Machine-learning estimates for known or invented materials (not simulated directly):

Within ML-r²SCAN+rVV10, triclinic GaIn3Al2Li6Te12 (P-1) is found to have an electron effective mass of 0.62 m_0.

trigonal Ga5PdSc3O14 (P321) was studied in ML-DFT-r2SCAN, where its electron effective mass equals 6.2 m_0.

monoclinic NaBr·2H2O (P2_1/c) was studied in ML-r²SCAN+rVV10, where its electron effective mass equals 0.44 m_0.

SrZnNiO3 (Cmcm) was studied in ML-r²SCAN+U, where its electron effective mass equals 0.67 m_0.

triclinic Bi9Si6O26 (P1) was studied in ML-DFT-r2SCAN, where its electron effective mass equals 10.4 m_0.

Within ML-DFT-r2SCAN, monoclinic Na2B12H12 (P2_1/c) is found to have an electron effective mass of 0.65 m_0.

CsSbSe3 (Immm) was studied in ML-r²SCAN+rVV10, where its electron effective mass equals 0.55 m_0.

Within ML-DFT-r2SCAN, monoclinic TiCaSeO6 (C2) is found to have an electron effective mass of 1.21 m_0.

tetragonal BiCa2H (P4/nmm) was studied in ML-DFT-r2SCAN, where its electron effective mass equals 0.48 m_0.

Cs2LiTiP5 (P-1) was studied in ML-r²SCAN+rVV10, where its electron effective mass equals 2.37 m_0.

monoclinic C8H6AgN3O2 (P2_1/c) was studied in ML-r²SCAN+rVV10, where its electron effective mass equals 4.5 m_0.

tetragonal Si3Se5S (P4_2/m) was studied in ML-r²SCAN+rVV10, where its electron effective mass equals 0.96 m_0.